Approximate values from a learned model

cubic argon(110) grown on trigonal tin diselenide (0001) by ML-r²SCAN+rVV10 with HSE06 band edges => valence band discontinuity ΔE$_{v}$ (positive if higher in the film) -4.67 eV